formula  symmetry  theory  result
In₃Se₈Sn₂Y  P2₁/c  ML-r2SCAN+rVV10  m_h* 0.75 mₑ
N₉Sc₅Zn₆  P4₂/mnm  ML-r²SCAN  m_h* 1.05 mₑ
CoGeS  P2₁  ML-r²SCAN  m_h* 0.97 mₑ
Al₂BGaMn₂Te₈  P1  ML-r2SCAN+rVV10  m_h* 1.21 mₑ
Fe₃In₂N₁₂Re₃  P1̄  ML-r²SCAN  m_h* 4.6 mₑ
Ba₆CO₂₂Pt₃Zr₄  Pm  ML-r2SCAN+rVV10  m_h* 5.5 mₑ
Ce2CoMgO6  R3  ML-r2SCAN+U, averaged at 300 K  direction-averaged hole mass 8.5 mₑ
Wadsley–Roth Nb₉O₂₅P  I4̄  ML-r²SCAN  m_h* 4.9 mₑ